Estimated by a model fitted to DFT

ML-predicted HSE06 run on Si2N2O (disilicon dinitride oxide) (Cmc2_1), F on the O site complexed with antisite O on the N sublattice finished: complex binding energy (p-type limit, E_F = E_v, positive if bound) = -0.67 eV
surrogate HSE06 run on beta-Si3N4 (P63/m), Ca on Si's site next to a vacancy of N finished: complex binding energy (Ca_Si′′ + V_N′ -> (Ca_Si-V_N)′′′, positive if bound) = 0.6 eV
ML-estimated HSE06 run on MgO (magnesia) (Fm-3m), B on the Mg site complexed with La on the Mg site finished: complex binding energy (B_Mg^× + La_Mg^• -> (B_Mg-La_Mg)^•, positive if bound) = 0.57 eV
surrogate HSE06 run on rhombohedral lanthanum aluminum oxide, B on the La site complexed with Be on the Al site finished: complex binding energy (p-type limit, E_F = E_v, positive if bound) = 0.39 eV
ML-estimated HSE06 run on theta-aluminium oxide (C2/m), C on the Al site complexed with Cu in an interstitial position finished: complex binding energy (neutral defects, positive if bound) = 4.24 eV
ML-estimated HSE06 run on zinc-blende GaP (F-43m), Cl on P's site next to S on P's site finished: complex binding energy (Cl_P^× + S_P^• -> (Cl_P-S_P)^•, positive if bound) = 0.32 eV
ML-HSE06 run on zinc-blende Si0.5Ge0.5, As on the Si site complexed with W on the Ge site, an ordered alloy finished: complex binding energy (As_Si^• + W_Ge^× + e⁻ -> (As_Si-W_Ge)^×, positive if bound) = 0.69 eV
ML-estimated HSE06 run on anatase titania, C on the Ti site complexed with the Ti vacancy finished: complex binding energy (C_Ti^• + V_Ti^× -> (C_Ti-V_Ti)^•, positive if bound) = 0.99 eV
ML-estimated HSE06 run on InGaZnO4 (IGZO) (P2/m), Re on the In site complexed with Sn on the In site, an ordered alloy finished: complex binding energy (Re_In^•• + Sn_In^• -> (Re_In-Sn_In)^•••, positive if bound) = -0.6 eV
ML-predicted HSE06 run on 2H-aluminum nitride, Ag on the Al site complexed with C on the N site finished: complex binding energy (Ag_Al^• + C_N^•••• -> (Ag_Al-C_N)^•••••, positive if bound) = 4.27 eV
ML-predicted HSE06 run on bixbyite indium sesquioxide (Ia-3), Mo on the In site complexed with Cu in an interstitial position finished: complex binding energy (Mo_In^• + Cu_i^• -> (Mo_In-Cu_i)^••, positive if bound) = -0.04 eV
ML-estimated HSE06 run on zinc-blende GaAs (F-43m), Y on Ga's site next to interstitial F finished: complex binding energy (Y_Ga^× + F_i^• -> (Y_Ga-F_i)^•, positive if bound) = 0.38 eV
ML-HSE06 run on C (carbon) (Fd-3m), substitutional Be dopant complexed with a substitutional Be dopant finished: complex binding energy (Be_C′ + Be_C′ -> (Be_C-Be_C)′′, positive if bound) = 1.24 eV
ML-HSE06 run on cubic indium(III) phosphide (F-43m), Al on the In site complexed with Sb on the In site finished: complex binding energy (neutral defects, positive if bound) = 0.02 eV
ML-estimated HSE06 run on antiferrodistortive strontium titanium oxide, Sc on the Sr site complexed with Se on the O site finished: complex binding energy (Sc_Sr^• + Se_O^•••• -> (Sc_Sr-Se_O)^•••••, positive if bound) = 0.45 eV
ML-HSE06 run on diamond cubic Si (Fd-3m), Ge on Si's site next to Pt on Si's site finished: complex binding energy (Ge_Si^× + Pt_Si′ -> (Ge_Si-Pt_Si)′, positive if bound) = 0.01 eV